compound, symmetry, theory, remark, result
monolayer HfSe2 on Pt(110), -, ML-r2SCAN+rVV10, -, unrelaxed work of adhesion 1.48 J m-2
"crystalline CrNb on a HfO2 substrate, interfacial oxygen 2 nm⁻²", -, ML-r²SCAN, a learned potential made the glass, unrelaxed W_sep 3.15 J m-2
AgLu3PdV4, P-6, ML-r2SCAN+rVV10, -, predicted band-gap energy 0.00 eV
Bi2CaNb2O9(010) slab, Cmc2_1, ML-r²SCAN, -, VBM depth below vacuum 6.88 eV